Estimated by a model fitted to DFT

Task: estimate the ML-predicted r2SCAN+rVV10 result for MgMoN$_{2}$(0001) covered by PaN(100) (remark: this method failed a lab check: work of separation).
Answer: ideal work of separation (W$_{sep}$) 1.38 J m⁻²

Q: What does ML-predicted r2SCAN+rVV10 give for P3121 BaZnO2(01-12) on F-43m CdS(100)?
A: The ideal work of separation (W$_{sep}$) is 1.07 J m⁻².

Task: estimate the ML-predicted r2SCAN+rVV10 result for TaRu(111) covered by TiGe$_{2}$(111).
Answer: ideal work of separation (W$_{sep}$) 3.86 J m⁻²

Task: estimate the ML-predicted r2SCAN+rVV10 result for CuInSe$_{2}$(110) covered by Pt(110) (remark: this method failed a lab check: work of separation).
Answer: ideal work of separation (W$_{sep}$) 2.39 J m⁻²

Q: What does ML-predicted r2SCAN+rVV10 give for Cu$_{2}$ZnSiS$_{4}$(010) covered by Cr(100) (remark: this method failed a lab check: work of separation)?
A: The ideal work of separation (W$_{sep}$) is 1.45 J m⁻².

Q: What does ML-predicted r2SCAN+rVV10 give for PtS$_{2}$(0001) covered by CaZn$_{2}$P$_{2}$(0001)?
A: The ideal work of separation (W$_{sep}$) is 0.45 J m⁻².

Task: estimate the ML-predicted r2SCAN+rVV10 result for HfB$_{2}$(11$\bar{2}$0) covered by TaP(001).
Answer: ideal work of separation (W$_{sep}$) 5.35 J m⁻²

Task: estimate the ML-predicted r2SCAN+rVV10 result for KErS$_{2}$(10$\bar{1}$4) covered by HgPo(110) (remark: this method failed a lab check: work of separation).
Answer: ideal work of separation (W$_{sep}$) 0.61 J m⁻²

Task: estimate the ML-predicted r2SCAN+rVV10 result for MgCl$_{2}$(0001) covered by 4H SiC(0001)A.
Answer: ideal work of separation (W$_{sep}$) 0.23 J m⁻²

Q: What does ML-predicted r2SCAN+rVV10 give for ZrRu(100) covered by Ni$_{3}$Si(100)?
A: The ideal work of separation (W$_{sep}$) is 4.77 J m⁻².

Q: What does ML-predicted r2SCAN+rVV10 give for K$_{2}$O(110) covered by OsAl$_{2}$(101)?
A: The ideal work of separation (W$_{sep}$) is 2.12 J m⁻².

Task: estimate the ML-predicted r2SCAN+rVV10 result for hexagonal MoTe$_{2}$(0001) covered by LaRh$_{2}$(110) (remark: this method failed a lab check: work of separation).
Answer: ideal work of separation (W$_{sep}$) 1.32 J m⁻²

Task: estimate the ML-predicted r2SCAN+rVV10 result for P63/mmc La(0001) on Pm-3m ErMg(110).
Answer: ideal work of separation (W$_{sep}$) 1.86 J m⁻²

Q: What does ML-predicted r2SCAN+rVV10 give for CsS(011) covered by CsO(011)?
A: The ideal work of separation (W$_{sep}$) is 0.23 J m⁻².

Q: What does ML-predicted r2SCAN+rVV10 give for a Cr(110) coating on Ta-terminated Ta$_{2}$B(001) (remark: this method has passed no lab check, and failed one on pairs that react)?
A: The separation work is 4.62 J m⁻².

Q: What does ML-predicted r2SCAN+rVV10 give for Dy$_{2}$O$_{2}$Te(103) covered by BaAgP(0001)?
A: The ideal work of separation (W$_{sep}$) is 0.58 J m⁻².

Q: What does ML-predicted r2SCAN+rVV10 give for Cs$_{2}$TeCl$_{6}$(110) covered by Ca$_{2}$Nb$_{2}$O$_{7}$(110)?
A: The ideal work of separation (W$_{sep}$) is 0.47 J m⁻².

Task: estimate the ML-predicted r2SCAN+rVV10 result for P63/mmc Ti(0001) on Pm-3m Fe4N(111).
Answer: ideal work of separation (W$_{sep}$) 5.19 J m⁻²

Q: What does ML-predicted r2SCAN+rVV10 give for P42/mnm IrO2(101) on P212121 BeO2H2(011) (remark: this method failed a lab check: work of separation)?
A: The ideal work of separation (W$_{sep}$) is 1.38 J m⁻².

Task: estimate the ML-predicted r2SCAN+rVV10 result for Pa(101) covered by PaIr$_{3}$(100).
Answer: ideal work of separation (W$_{sep}$) 6.16 J m⁻²

Q: What does ML-predicted r2SCAN+rVV10 give for Ba$_{5}$Ta$_{4}$O$_{15}$(0001) covered by LaMg(111) (remark: this method failed a lab check: work of separation)?
A: The ideal work of separation (W$_{sep}$) is 1.95 J m⁻².

Q: What does ML-predicted r2SCAN+rVV10 give for cubic ZrO$_{2}$(111) covered by ScPt$_{3}$(111) (remark: this method failed a lab check: work of separation)?
A: The ideal work of separation (W$_{sep}$) is 1.46 J m⁻².

Task: estimate the ML-predicted r2SCAN+rVV10 result for Cd(10$\bar{1}$0) covered by monoclinic MoO$_{2}$(10$\bar{1}$).
Answer: ideal work of separation (W$_{sep}$) 0.8 J m⁻²

Task: estimate the ML-predicted r2SCAN+rVV10 result for GaS(0001) covered by LaZn(111) (remark: this method failed a lab check: work of separation).
Answer: ideal work of separation (W$_{sep}$) 0.77 J m⁻²